Output of a DFT surrogate for real and hypothetical materials:

crystal; symmetry; system; functional; remark; result
PtRhO2; P63/mmc; (21-32) surface; ML-LDA; -; work function 5.61 eV
interface of GaAs₀.₃₁₂₅P₀.₆₈₇₅ with AlAs on GaAs(001); -; -; ML-HSE06+SOC; this method failed a lab check; conduction band offset (second layer relative to the first layer) -0.09 eV
CsF₆NiRu; Imma; -; ML-r²SCAN+U; -; effective hole mass 9.3 m0
Ni₅Ga₃/ZnTe (001) interface; -; -; ML-r²SCAN with HSE06 band edges; this method failed a lab check; electron Schottky barrier 1.27 eV
amorphous Sr44Si43Al13 oxide; -; -; ML-r²SCAN+rVV10; a learned potential made the glass; mass density (ρ) 3.51 g cm⁻³
SrSn(BO3)2; R-3; -; ML-r2SCAN; -; heat of formation -2.63 eV atom⁻¹
Ta₃Bi electrode on ZrO₂; -; -; ML-r2SCAN; "a learned potential made the glass; this method failed a lab check"; metal gate effective work function 4.11 eV
AlGa₆Mn₉V; R3m; (011̄2) facet; ML-RPBE; -; HCOO adsorption energy using the revised PBE functional of Hammer, Hansen and Nørskov -1.76 eV
TiRh3 on Ga2AsSb(110); -; -; ML-r²SCAN with HSE06 band edges; this method failed a lab check; electron Schottky barrier 0.18 eV
Ca6In3Co3Te2P8; P-3m1; -; ML-r²SCAN+rVV10; -; modulus of elasticity in shear 41.1 GPa
film of TiAl (101) on W-terminated W₂B (001); -; -; ML-r²SCAN+rVV10; this method failed a lab check; W_sep 4.79 J/m^2
Si₀.₅Sn₀.₅O₁.₇₁N₀.₁₉/1L-WS₂ gate stack; -; -; ML-r²SCAN with hybrid band edges; "a learned potential made the glass; this method failed a lab check"; conduction band offset (insulator relative to the semiconductor) -0.10 eV